Surrogate-model predictions

[estimated HSE06] monoclinic HfO2, In occupying one Hf site and Hf substituting for O side by side (remark: shallow levels aren't counted): distance of the +3/+1 level below the conduction band = 2.31 eV
[ML-HSE06] m-ZrO2, Ca on the Zr sublattice next to the Cd_Zr substitutional defect (remark: shallow levels aren't counted): energy of the -1/-2 transition below the conduction band bottom = 3.97 eV
[estimated HSE06] θ-Al2O3, one In atom in place of a host Al atom with one Sc atom in place of a host Al atom as its nearest neighbour (remark: shallow levels aren't counted): depth of the +1/0 level below the CBM = 6.45 eV
[surrogate HSE06] InGaZnO4 in P2/m, single Fe atom replacing Ga adjacent to the V_In defect, an ordered alloy (remark: shallow levels aren't counted): -2/-3 thermodynamic level below the CBM = 1.33 eV
[ML-predicted HSE06] rhombohedral LaAlO3 in R-3c, In on Al's site next to Sr on Al's site (remark: shallow levels aren't counted): +3/+2 thermodynamic level below the CBM = 5.27 eV
[ML-HSE06] germanium, complex of Te occupying one Ge site and a single C interstitial at nearest-neighbour separation (remark: shallow levels aren't counted): transition level below conduction band (+2/+1) = 0.55 eV
[surrogate HSE06] C-type Y2O3, Ca_Y-C_i pair (remark: shallow levels aren't counted): E_C − ε(+3/+1) = 2.91 eV
[estimated HSE06] rutile TiO2, Se occupying one O site paired with the Al_Ti substitutional defect at nearest-neighbour distance (remark: shallow levels aren't counted): depth of the +1/-1 level below the CBM = 2.04 eV
[ML-HSE06] β-Si3N4, complex of C at a N site and Mg in place of one Si atom (remark: shallow levels aren't counted): transition level below conduction band (-2/-3) = 1.97 eV
[ML-estimated HSE06] 2H-WS2 in P63/mmc, K_W substitution next to a Re_W substitution (remark: shallow levels aren't counted): distance of the 0/-1 level below the conduction band = 1.12 eV
[ML-estimated HSE06] wurtzite ZnO in P63mc, Zr on the Zn site next to interstitial N (remark: shallow levels aren't counted): transition level below conduction band (+2/+1) = 2.1 eV
[ML-HSE06] wurtzite AlN in P63mc, iron at an aluminum site beside an As_Al substitution (remark: shallow levels aren't counted): charge transition level (+1/0) below the conduction band minimum = 2.14 eV
[ML-predicted HSE06] β-Ga2O3, Re_Ga-N_i complex (remark: shallow levels aren't counted): +3/+2 transition level relative to the CBM (downward) = 2.93 eV